monoclinic PbRh5S8 (C2/m)
functional: ML-r2SCAN
estimated Eg: 0.00 eV

rhombohedral Ba10Sb5PCl2 (R-3m)
functional: ML-r2SCAN+rVV10
κL (avg., isotopically pure, 300 K, r2SCAN-BTE): 0.71 W/m-K